Surrogate-model predictions

{"formula": "Cu(100)/HfRu(110) interface", "xc": "ML-predicted r²SCAN+rVV10", "work of separation [J/m²]": 3.67}
{"formula": "NiSi3P4(102)/ZrS3(001) interface", "xc": "ML-predicted r²SCAN+rVV10", "work of separation [J/m²]": 0.26}